Task: estimate the ML-DFT-r2SCAN result for HfOs2B2 (1 1 1) (space group P4/mbm).
Answer: WF 4.6 eV

Q: What does ML-r²SCAN+rVV10 give for MoSi2N4 (0001) (space group P6_3/mmc)?
A: The surface energy is 0.2 J m⁻².

Q: What does ML-HSE06 + spin-orbit coupling give for ZnS0.9375Te0.0625/ZnS0.5625Se0.4375 on ZnS(110) (remark: this method failed a lab check)?
A: The valence band offset Ev(first layer) − Ev(second layer) is -0.1 eV.

Task: estimate the ML-DFT-r2SCAN result for the (041) surface of Zr3SbN (space group Cmcm).
Answer: surface energy 1.5 J m⁻²